At the ML-r2SCAN level, GdCuAl (P-62m, hexagonal) shows a plasma energy of 3.12 eV.
At the ML-HSE06+SOC level, Si0.15625Ge0.84375/Si0.03125Ge0.96875 on Ge(001) (remark: this method failed a lab check) shows a barrier height for holes going from the first layer to the second layer of -0.09 eV.